Machine-learning estimates, not calculations

Compound & Space group & System & Functional & Remark & Result \\
\hline
Hf0.5Zr0.5O2 in hafnia's polar orthorhombic form, with Hf and Zr in alternate (001) planes & - & La_Zr-Li_Zr pair & ML-predicted HSE06 & shallow levels aren't counted & -1/-2 thermodynamic level (from VBM) 1.44 eV \\
wurtzite GaN & P63mc & complex of the K interstitial and one N atom in an interstitial position at nearest-neighbour separation & ML-predicted HSE06 & shallow levels aren't counted & (+2/+1) level measured from the valence band maximum 1.16 eV \\
diamond cubic Si & Fd-3m & interstitial C next to interstitial Mn & estimated HSE06 & shallow levels aren't counted & ε(0/-1) above the valence band maximum 1.04 eV \\
monoclinic ZrO2 & P21/c & Cl replacing an O atom paired with Li at a Zr site & ML-HSE06 & shallow levels aren't counted & ε(+2/0) above the valence band maximum 0.86 eV \\